Predictions of a model fitted to DFT for real and hypothetical materials (not first-principles results).

crystal  symmetry  method  plasma energy [eV]
cubic ZnCuZrMg  F-43m  ML-r²SCAN  4.89